Learned estimates of DFT results for known or invented materials (not calculations)

We ran ML-r²SCAN+SOC on monoclinic Ta3Sb(PO4)6 (Pc, monoclinic) and found that its spin splitting of the conduction band is 5.1 meV.

We ran ML-r²SCAN+SOC on C10H9N3O2S2 (P-1) and found that its spin splitting of the conduction band is 0.0 meV.

We ran ML-r²SCAN+SOC on cubic Mg6HfO8 (Fm-3m, cubic) and found that its spin splitting of the conduction band is 0.0 meV.

We ran ML-r²SCAN+SOC on CaBeNF (P4/nmm) and found that its spin splitting of the conduction band is 0.0 meV.

When Na2Mg2Sb2TeSe3S2 (P-1) is calculated with ML-r²SCAN+SOC, the spin splitting of the conduction band is 0.0 meV.

When monoclinic K5LiNiSi2O8 (C2/c, monoclinic) is calculated with ML-r²SCAN+SOC, the spin splitting of the conduction band is 0.0 meV.

When Li3Ac3Sc2Be3Te12 (P2221) is calculated with ML-r²SCAN+SOC, the spin splitting of the conduction band is 0.1 meV.

We ran ML-r²SCAN+SOC on cubic CuSc5Se8 (F-43m, cubic) and found that its spin splitting of the conduction band is 0.0 meV.

When triclinic CuZn3BS5 (P1, triclinic) is calculated with ML-r²SCAN+SOC, the spin splitting of the conduction band is 0.0 meV.

We ran ML-r²SCAN+SOC on monoclinic C13H15Cl4NO4 (P2_1, monoclinic) and found that its spin splitting of the conduction band is 0.0 meV.

We ran ML-r²SCAN+SOC on trigonal Y4Tl3B2F27 (P321, trigonal) and found that its spin splitting of the conduction band is 0.0 meV.

When monoclinic Ge5Te8As4SeS2 (C2/m, monoclinic) is calculated with ML-r²SCAN+SOC, the spin splitting of the conduction band is 0.0 meV.